{"compound": "β-Al₁.₅Ga₀.₅O₃/β-Ga₂O₃, strained to β-Ga₂O₃ (001)", "method": "an ML model of a dielectric-dependent hybrid + SOC", "remark": "this method failed a lab check", "electron barrier from the first layer into the second [eV]": -1.27}
{"compound": "β-In₀.₂₅Ga₁.₇₅O₃/β-AlGaO₃, strained to β-Al₀.₂₅Ga₁.₇₅O₃ (−201)", "method": "an ML model of a dielectric-dependent hybrid + SOC", "remark": "this method failed a lab check", "electron barrier from the first layer into the second [eV]": 0.92}
{"compound": "PbSnO₃/LaScO₃, strained to Ba₀.₅Pb₀.₅HfO₃ (001)", "method": "an ML model of a dielectric-dependent hybrid + SOC", "remark": "this method failed a lab check", "electron barrier from the first layer into the second [eV]": 2.57}
{"compound": "NaTa₀.₅Sb₀.₅O₃/KTa₀.₂₅Sb₀.₇₅O₃, strained to SrZr₀.₂₅Ti₀.₇₅O₃ (001)", "method": "an ML model of a dielectric-dependent hybrid + SOC", "remark": "this method failed a lab check", "electron barrier from the first layer into the second [eV]": -1.90}
{"compound": "SrHf₀.₂₅Ti₀.₇₅O₃/K₀.₅Ag₀.₅Ta₀.₂₅Nb₀.₇₅O₃, strained to Ba₀.₅Pb₀.₅Zr₀.₅Ge₀.₅O₃ (001)", "method": "an ML model of a dielectric-dependent hybrid + SOC", "remark": "this method failed a lab check", "electron barrier from the first layer into the second [eV]": -0.58}
{"compound": "PbZrO₃/Sr₀.₅Pb₀.₅HfO₃, strained to PrScO₃ (001)", "method": "an ML model of a dielectric-dependent hybrid + SOC", "remark": "this method failed a lab check", "electron barrier from the first layer into the second [eV]": 0.69}
{"compound": "KTaO3/LaScO3 on KTa0.25Nb0.75O3(001)", "method": "an ML model of a dielectric-dependent hybrid + SOC", "remark": "this method failed a lab check", "electron barrier from the first layer into the second [eV]": 2.59}
{"compound": "β-AlGaO₃/β-AlIn₀.₂₅Ga₀.₇₅O₃, strained to β-AlIn₀.₂₅Ga₀.₇₅O₃ (010)", "method": "an ML model of a dielectric-dependent hybrid + SOC", "remark": "this method failed a lab check", "electron barrier from the first layer into the second [eV]": -0.50}
{"compound": "LaGa₀.₅Y₀.₅O₃/LaAl₀.₂₅Sc₀.₇₅O₃, strained to PrScO₃ (001)", "method": "an ML model of a dielectric-dependent hybrid + SOC", "remark": "this method failed a lab check", "electron barrier from the first layer into the second [eV]": -0.45}
{"compound": "LaLuO₃/YLuO₃, strained to SrHf₀.₅Ge₀.₅O₃ (001)", "method": "an ML model of a dielectric-dependent hybrid + SOC", "remark": "this method failed a lab check", "electron barrier from the first layer into the second [eV]": -0.26}
{"compound": "SrZrO₃/Ba₀.₅Sr₀.₅Zr₀.₇₅Hf₀.₂₅O₃, strained to LaSc₀.₅In₀.₅O₃ (001)", "method": "an ML model of a dielectric-dependent hybrid + SOC", "remark": "this method failed a lab check", "electron barrier from the first layer into the second [eV]": -0.27}
{"compound": "BaTiO3/PbHfO3 on Ba0.5Sr0.5TiO3(001)", "method": "an ML model of a dielectric-dependent hybrid + SOC", "remark": "this method failed a lab check", "electron barrier from the first layer into the second [eV]": 0.36}